Estimated by a model fitted to DFT

When a vanadium interstitial next to hafnium-site aluminum in monoclinic HfO$_{2}$ [P2$_{1}$/c] is calculated with ML-HSE06 (remark: shallow levels aren't counted), the (3+/2+) CTL above the VBM is 0.04 eV.